Approximate values from a learned model for possibly hypothetical materials (not simulated directly):

Crystal; Space group; Functional; Estimated band gap [eV]
YGeN; P-3m1; ML-r²SCAN; 0.00
PtTi3Mg6Hf2O18; Cm; ML-r²SCAN; 2.41
Ni3WH4; Pmc21; ML-r²SCAN; 0.00
InNi2IrAl4; P63/mmc; ML-r²SCAN; 0.00